Surrogate-model predictions

Q: What does ML-predicted HSE06 give for the Cu_i-Li_i complex in monoclinic HfO2?
A: The binding energy (Fermi level at mid-gap) is 0.01 eV.

Task: estimate the ML-estimated HSE06 result for one Na atom in an interstitial position next to one S atom in place of a host Si atom in 4H-SiC [P63mc].
Answer: Fermi-level-dependent binding energy at the conduction band's bottom 0.87 eV